Surrogate-model predictions

Calculations on Hf on Ge's site next to Zr on Ge's site in alpha-quartz GeO2 with estimated HSE06 (remark: shallow levels aren't counted) yield an energy of the +1/0 transition below the conduction band bottom of 4.86 eV.

Calculations on interstitial Lu atoms, q = +1 in BeO (wurtzite) with ML-estimated HSE06 yield a long-range migration barrier of 1.3 eV.

Calculations on mobile interstitial Nb carrying total charge +5 in crystalline InGaZnO4, with Ga and Zn ordered in rows with ML-estimated r2SCAN yield a migration energy of 1.78 eV.

With estimated HSE06, we obtain for the first-neighbour pair formed by an interstitial Co atom and an extra Co atom between lattice sites in cubic Y2O3 a neutral binding energy of 0.31 eV.

Calculations on a vacancy on the selenium site paired with interstitial iron in bulk 2H-WSe2 with ML-estimated HSE06 (remark: shallow levels aren't counted) yield a +2/+1 thermodynamic level (from VBM) of 0.08 eV.

Calculations on the La_Zr-Sb_Zr complex in monoclinic ZrO2 with surrogate HSE06 yield a neutral complex dissociation energy of 3.54 eV.

With ML-predicted HSE06, we obtain for Fe at an Al site beside substitutional Be on the Al sublattice in α-Al2O3 a binding energy (attraction positive) for Be_Al(-1) + Fe_Al(0) → Be_Al–Fe_Al(-1) of 0.21 eV.

Calculations on the 1NN complex of the V_Zr defect with one Re atom in place of a host Hf atom in HfZrO4 (Pc) (an ordered alloy) with surrogate HSE06 (remark: shallow levels aren't counted) yield a transition level above valence band (-4/-5) of 5.14 eV.

With ML-predicted r2SCAN, we obtain for the Cl_O-V_O pair [+1] in garnet Y3Al5O12 a diffusion barrier of 3.8 eV.

With surrogate HSE06, we obtain for the first-neighbour pair formed by Ga occupying one Si site and an extra H atom between lattice sites in alpha-quartz SiO2 (P3221) a binding energy of the +1 complex of 0.66 eV.

Calculations on the 1NN complex of W on the Ce sublattice with an extra Cl atom between lattice sites in cubic CeO2 with ML-estimated HSE06 (remark: shallow levels aren't counted) yield a transition level below conduction band (+5/+3) of 3.25 eV.

Calculations on gallium on the boron site next to silicon on the nitrogen site in h-BN with surrogate HSE06 (remark: shallow levels aren't counted) yield a transition level above valence band (+4/+3) of 0.14 eV.

With ML-predicted HSE06, we obtain for interstitial Cr next to interstitial Cu in monoclinic HfO2 a binding energy in the neutral charge state of 1 eV.

Calculations on the Ag_Ga-Ga_As pair in zinc-blende GaAs (F-43m) with ML-estimated HSE06 (remark: shallow levels aren't counted) yield a thermodynamic 0/-1 level above the valence band of 0.53 eV.

With surrogate HSE06, we obtain for the C_Si-Re_Si pair in beta-Si3N4 a binding energy of the complex formed via C_Si(-2) + Re_Si(-2) → C_Si–Re_Si(-4) of 0.5 eV.

With ML-estimated HSE06, we obtain for a Li interstitial paired with an extra, interstitial Si atom in diamond cubic Si (Fd-3m) a binding energy (positive if they attract) (between neutral defects) of 1.2 eV.